Throughout this document, values are a machine-learned model's estimates of what the named functional would produce, not calculations or measurements. Some random noise has been added.

The relaxed separation energy per unit area for Ga(010) on rutile-type TiO2(110) with nitrogen at an areal density of 10.5 nm^-2 between them (remark: this method failed a lab check: a work of adhesion's change between two substrates), according to ML-r2SCAN+rVV10, is about 0.63 J m-2.
Question: For a film of Bi(0001) on CoSi2(111) with hydrogen at a dose of 1.3e15 cm^-2 at the interface (remark: not checked against measurements), what is the work of separation (relaxed separated slabs minus the joined interface, per unit area, with the impurity on its preferred side) in ML-DFT (r2SCAN)? Answer: about 0.0 J m-2.
The interfacial work of separation (both surfaces relaxed, impurity retained by the one that binds it more strongly) that ML-DFT (r2SCAN) assigns to TiN(001)/CoSi(001) with a sheet density of 3.9e14 carbon atoms per cm² between film and substrate (remark: not checked against measurements) is about 1.3 J m-2.
ML-r2SCAN+rVV10 puts the relaxed work of separation for an interface holding sulfur at 0.13 monolayer coverage between Ni(111) and RuO2(110) (remark: this method has passed no lab check, and failed one on pairs that react) at about 1.3 J m-2.
Modelling a layer of Co(0001) on a substrate of Y2O3(110) with fluorine at 1/3 monolayer coverage sandwiched between them (remark: not checked against measurements) with ML-DFT (r2SCAN), one finds that the relaxed work of separation (impurity left on the energetically preferred surface) is 1.9 J m-2.
We report the ML-DFT (r2SCAN) interfacial work of separation for Ni(111) on NiGe(210) with 4.0 carbon atoms per square nanometre where the two meet (remark: not checked against measurements) as 2.46 J m-2.
ML-DFT (r2SCAN) puts the work of separation (relaxed, with the impurity staying on whichever surface gives the lower energy) for TiAl(101) on Ti2N(101) with titanium at 0.50 monolayer coverage where the two meet (remark: not checked against measurements) at about 3.6 J m-2.
The ML-r2SCAN+rVV10 result for the interfacial work of separation of the Au(001)/TiSi(110) boundary decorated with 5.4 oxygen atoms per square nanometre (remark: this method has passed no lab check, and failed one on pairs that react) is 1.7 J m-2.
If ML-r2SCAN+rVV10 is used for an overlayer of Pb(111) on Pb-terminated PbTiO3(100) with 8.6 hydrogen atoms per square nanometre at the buried interface (remark: this method failed a lab check: a work of adhesion's change between two substrates), the resulting relaxed film-substrate work of separation is 0.5 J m-2.
Q: What is the ML-DFT (r2SCAN) relaxed separation work for an overlayer of Pb(111) on CaMoO4(112) with 1.3e15 atoms/cm² of boron at the buried interface (remark: not checked against measurements)? A: 0.2 J m-2.
Question: For Pd(001) bonded to MgO(110) with hydrogen at an areal density of 9.4 nm^-2 in between (remark: this method failed a lab check: a work of adhesion's change between two substrates), what is the relaxed separation energy per unit area in ML-r2SCAN+rVV10? Answer: about 1.8 J m-2.
We consider Sn(100) in contact with ZrSiO4(100) across an interface containing fluorine at a dose of 1.3e15 cm^-2 (remark: this method failed a lab check: a work of adhesion's change between two substrates), for which the ML-r2SCAN+rVV10 interfacial work of separation is about 1.2 J m-2.
Going by ML-DFT (r2SCAN), the relaxed separation energy per unit area for W(110) on V2C(111) with sulfur impurities at 1.1e15 cm⁻² where the two meet (remark: not checked against measurements) should be 1.6 J m-2.
The ML-r2SCAN+rVV10 functional places the relaxed separation work (lower of the values for leaving the impurity on the film or on the substrate) for the In(101)/Ta2O5(111) interface after the addition of chlorine at 1.40 monolayer coverage (remark: this method failed a lab check: a work of adhesion's change between two substrates) at 0.45 J m-2.
The ML-r2SCAN+rVV10 value of the relaxed adhesion energy (work per area to split the interface, minimized over which surface keeps the impurity) for the interface between Mo(110) and NbB(111) containing fluorine at 0.60 monolayer coverage (remark: this method has passed no lab check, and failed one on pairs that react) is about 1.4 J m-2.
The ML-r2SCAN+rVV10 value of the film-substrate work of separation (including relaxation, with the impurity remaining on the surface where it is more stable) for an overlayer of Ni(001) on TiO2-terminated SrTiO3(001) with 7.9 atoms/nm² of carbon at the buried interface (remark: this method failed a lab check: a work of adhesion's change between two substrates) is 1.59 J m-2.
The separation energy per unit area (after relaxation, impurity kept on the side that minimizes the energy) for the Bi(0001)/BaO-terminated BaTiO3(001) junction incorporating a sheet density of 9.9e14 phosphorus atoms per cm² (remark: this method failed a lab check: a work of adhesion's change between two substrates), according to ML-r2SCAN+rVV10, is 0.2 J m-2.
